Estimates for ideal, clean interfaces

1. TmAu(110) on a cubic CdS(110) substrate: surrogate r²SCAN+rVV10 (remark: this method failed a lab check: work of separation) interface separation energy 1.62 J/m2
2. Fd-3m ZrMo2(100) on Fm-3m Fe3Al(100): surrogate r²SCAN+rVV10 interface separation energy 4.49 J/m2
3. Ti8C5(0001) on a LaMg3(111) substrate: surrogate r²SCAN+rVV10 interface separation energy 2.72 J/m2
4. LaMg2(111) on a CuAl2(110) substrate: surrogate r²SCAN+rVV10 interface separation energy 2.28 J/m2
5. Fm-3m LiF(100) on I4/m Ba2CaWO6(001): surrogate r²SCAN+rVV10 interface separation energy 0.62 J/m2
6. Nb(110) on an InSb(110) substrate: surrogate r²SCAN+rVV10 (remark: this method failed a lab check: work of separation) interface separation energy 2.24 J/m2
7. Ta2C(0001) on a SrMg(111) substrate: surrogate r²SCAN+rVV10 interface separation energy 2.66 J/m2
8. SrRuO3(010) on a GaP(100) substrate: surrogate r²SCAN+rVV10 (remark: this method failed a lab check: work of separation) interface separation energy 2.04 J/m2
9. BaSiO3(001) on a Ca4As2O(001) substrate: surrogate r²SCAN+rVV10 interface separation energy 1.07 J/m2
10. Ta2O5(100) on a Cu2CdSnTe4(101) substrate: surrogate r²SCAN+rVV10 interface separation energy 0.45 J/m2
11. V3Sb(110) on an Au(110) substrate: surrogate r²SCAN+rVV10 interface separation energy 4.49 J/m2
12. NbB(001) on a hexagonal Co(0001) substrate: surrogate r²SCAN+rVV10 interface separation energy 4.18 J/m2
13. ScSb(100) on a CaIn2P2(0001) substrate: surrogate r²SCAN+rVV10 (remark: this method failed a lab check: work of separation) interface separation energy 1.24 J/m2
14. Pm-3m HfRu(100) on Pbca HfO2(010): surrogate r²SCAN+rVV10 (remark: this method failed a lab check: work of separation) interface separation energy 3.24 J/m2
15. Ti2AlC(0001) on a MgAg(111) substrate: surrogate r²SCAN+rVV10 interface separation energy 2.91 J/m2
16. AlP(100) on a Cu3VS4(100) substrate: surrogate r²SCAN+rVV10 interface separation energy 1.24 J/m2
17. DyNiSb(110) on a B6As(10-11) substrate: surrogate r²SCAN+rVV10 interface separation energy 2.51 J/m2
18. Pm-3m TmIn3(110) on Fd-3m LuIr2(111): surrogate r²SCAN+rVV10 interface separation energy 3.32 J/m2
19. Ir(100) on a NaCl(100) substrate: surrogate r²SCAN+rVV10 (remark: this method failed a lab check: work of separation) interface separation energy 0.6 J/m2
20. SnS2(0001) on a Cu2MgSiS4(010) substrate: surrogate r²SCAN+rVV10 interface separation energy 0.32 J/m2
21. InNbO4(110) on an YAlO3(100) substrate: surrogate r²SCAN+rVV10 interface separation energy 2.24 J/m2
22. RuO2(110) on a CsBr(110) substrate: surrogate r²SCAN+rVV10 (remark: this method failed a lab check: work of separation) interface separation energy 0.59 J/m2
23. LaBr3(10-10) on a monoclinic Ga2O3(100) substrate: surrogate r²SCAN+rVV10 interface separation energy 0.2 J/m2
24. Ti3AlN(100) on a Ni3Sn4(001) substrate: surrogate r²SCAN+rVV10 interface separation energy 3.09 J/m2